{"formula": "Ca2Ni12Si7", "sg": "P-6", "xc": "ML-DFT (r2SCAN)", "lowest plasmon excitation energy [eV]": 17.7}
{"formula": "BaAu8Bi3", "sg": "P3m1, #156", "xc": "ML-DFT (r2SCAN)", "lowest plasmon excitation energy [eV]": 11.0}
{"formula": "BaMgZn2Ga2", "sg": "P-3m1, #164", "xc": "ML-DFT (r2SCAN)", "lowest plasmon excitation energy [eV]": 11.3}
{"formula": "La2SrGa2", "sg": "P63/mmc, #194", "xc": "ML-DFT (r2SCAN)", "lowest plasmon excitation energy [eV]": 11.3}
{"formula": "Zr5AgGa3", "sg": "P63/mcm", "xc": "ML-DFT (r2SCAN)", "lowest plasmon excitation energy [eV]": 15.5}
{"formula": "MgTaCo4", "sg": "F-43m, #216", "xc": "ML-DFT (r2SCAN)", "lowest plasmon excitation energy [eV]": 16.1}
{"formula": "YMgTe2", "sg": "Amm2, #38", "xc": "ML-r2SCAN+rVV10", "lowest plasmon excitation energy [eV]": 13.3}
{"formula": "ZrRuIn2", "sg": "C2/c, #15", "xc": "ML-DFT (r2SCAN)", "lowest plasmon excitation energy [eV]": 13.8}
{"formula": "YPd4Sb", "sg": "F-43m", "xc": "ML-DFT (r2SCAN)", "lowest plasmon excitation energy [eV]": 11.0}
{"formula": "SrRhPtCu2", "sg": "P63/mmc, #194", "xc": "ML-DFT (r2SCAN)", "lowest plasmon excitation energy [eV]": 8.9}
{"formula": "Si5Sn4Ge6Sb20Rh15", "sg": "I4mm, #107", "xc": "ML-r2SCAN+rVV10", "lowest plasmon excitation energy [eV]": 17.8}
{"formula": "NbAl8Fe4Rh2Au2", "sg": "P-1, #2", "xc": "ML-DFT (r2SCAN)", "lowest plasmon excitation energy [eV]": 18.5}
{"formula": "La4Pd3Si", "sg": "Pmm2, #25", "xc": "ML-DFT (r2SCAN)", "lowest plasmon excitation energy [eV]": 11.5}
{"formula": "ScNi5Al4", "sg": "P4/mmm, #123", "xc": "ML-DFT (r2SCAN)", "lowest plasmon excitation energy [eV]": 17.3}
{"formula": "Y6Ge3I5", "sg": "C2/m, #12", "xc": "ML-r2SCAN+rVV10", "lowest plasmon excitation energy [eV]": 0.6}
{"formula": "Hf4ZrRh", "sg": "C2/m, #12", "xc": "ML-DFT (r2SCAN)", "lowest plasmon excitation energy [eV]": 16.2}
{"formula": "AuHfPt2Ga2", "sg": "P-3m1, #164", "xc": "ML-DFT (r2SCAN)", "lowest plasmon excitation energy [eV]": 14.2}
{"formula": "PbNi6P4", "sg": "P-6m2, #187", "xc": "ML-DFT (r2SCAN)", "lowest plasmon excitation energy [eV]": 19.7}
{"formula": "Ti6WRh5", "sg": "Immm", "xc": "ML-DFT (r2SCAN)", "lowest plasmon excitation energy [eV]": 10.8}
{"formula": "K4P3", "sg": "Cmcm", "xc": "ML-r2SCAN+rVV10", "lowest plasmon excitation energy [eV]": 1.0}
{"formula": "NbSnSb", "sg": "F-43m, #216", "xc": "ML-DFT (r2SCAN)", "lowest plasmon excitation energy [eV]": 17.2}
{"formula": "SrPtInSn2", "sg": "P4/nmm, #129", "xc": "ML-DFT (r2SCAN)", "lowest plasmon excitation energy [eV]": 12.2}
{"formula": "Ba2Au5Ga5", "sg": "Amm2", "xc": "ML-DFT (r2SCAN)", "lowest plasmon excitation energy [eV]": 11.0}
{"formula": "Ca6AlSn2", "sg": "P-62m, #189", "xc": "ML-DFT (r2SCAN)", "lowest plasmon excitation energy [eV]": 11.2}
{"formula": "Y6Si2Te3S", "sg": "C2/m", "xc": "ML-DFT (r2SCAN)", "lowest plasmon excitation energy [eV]": 15.0}
{"formula": "Hf2Pt2In", "sg": "P42/mnm, #136", "xc": "ML-DFT (r2SCAN)", "lowest plasmon excitation energy [eV]": 14.1}
{"formula": "Hf2TiNi6Ge6", "sg": "Pm, #6", "xc": "ML-DFT (r2SCAN)", "lowest plasmon excitation energy [eV]": 18.6}
{"formula": "NiMg2Si2", "sg": "C2/m", "xc": "ML-DFT (r2SCAN)", "lowest plasmon excitation energy [eV]": 16.6}
{"formula": "Ca5Ag4Zn", "sg": "P4/mmm, #123", "xc": "ML-DFT (r2SCAN)", "lowest plasmon excitation energy [eV]": 9.7}
{"formula": "PrSi2Ti2", "sg": "I4/mmm", "xc": "ML-DFT (r2SCAN)", "lowest plasmon excitation energy [eV]": 15.4}
{"formula": "Ba2PdNbO6", "sg": "Fm-3m", "xc": "ML-DFT (r2SCAN)", "lowest plasmon excitation energy [eV]": 1.6}
{"formula": "Sr2Ca4Mg3Ag6Sn3", "sg": "Ibam", "xc": "ML-DFT (r2SCAN)", "lowest plasmon excitation energy [eV]": 10.3}